Approximate values from a learned model for real and hypothetical materials (not calculations)

Within ML-DFT (r2SCAN), neutral V_{Ge} in TiGeF6 [R-3] is found to have a change in net magnetic moment per vacancy of 0.005 μ_B.
Within ML-DFT (r2SCAN), Y3Pd2Au4 [C2/m] is found to have an intensity reflection coefficient at 633 nm of 50.0 %.